Within ML-DFT-r2SCAN, glassy Hf₀.₆₇Lu₀.₃₃O₁.₄₅₁N₀.₂₅₆ (remark: a learned potential made the glass) is found to have a total dielectric constant (electronic + ionic) of 19.5.
monolayer SnSe on Au(111) was studied in ML-r2SCAN+rVV10, where its energy per unit area to separate the interface into unrelaxed slabs equals 0.89 J/m^2.
The (0001) surface of Sc8C4N (space group R-3m) was studied in ML-DFT-r2SCAN, where its workfunction equals 4.15 eV.
UO₂ (space group P2₁/c, no. 14) was studied in ML-DFT-r2SCAN, where its bulk elastic modulus equals 172 GPa.
Zn0.3125Mg0.6875S/Al0.375Ga0.625As on GaAs(110) was studied in ML-HSE06+SOC (remark: this method failed a lab check), where its valence band offset E_v(Zn₀.₃₁₂₅Mg₀.₆₈₇₅S) − E_v(Al₀.₃₇₅Ga₀.₆₂₅As) equals -2.10 eV.
Within ML-DFT-r2SCAN, a neutral oxygen vacancy in CuCdPdO₄ (space group Imma, no. 74) (O-rich growth conditions) is found to have an E_f of 1.88 eV.
Within ML-r2SCAN+rVV10 with HSE06 band edges, hexagonal WN(101̄0)/cubic SnTe(100) (remark: this method failed a lab check) is found to have a Schottky barrier height for electrons of 0.60 eV.
Within ML-r2SCAN+rVV10, RbCaI3 (space group C2/c) is found to have an electron effective mass of 0.80 m0.